Estimated by a model fitted to DFT

monoclinic ZrO2, nearest-neighbour pair of the Ti-on-Zr substitution and W substituting for Zr by estimated HSE06 -> binding energy (positive if they attract) (Ti_Zr(-1) + W_Zr(-1) → Ti_Zr–W_Zr(-2)) -0.07 eV
4H-SiC, Ti occupying one Si site next to Ta at a site normally held by Si by ML-predicted HSE06 -> energy gain upon Ta_Si(-1) + Ti_Si(0) → Ta_Si–Ti_Si(-1) 0.46 eV
monoclinic HfO2, first-neighbour pair formed by the Li interstitial and interstitial Na by estimated HSE06 -> neutral complex dissociation energy 0.74 eV